Task: estimate the ML-r²SCAN+rVV10 result for cubic ordered AlSb0.25As0.75 in P-43m.
Answer: Poisson coefficient 0.26